Formula & Functional & Segregation free energy at grain boundaries (ΔF$_{seg}$) [eV] \\
\hline
Au with In in solid solution (600 K) & ML-r²SCAN & -0.25 \\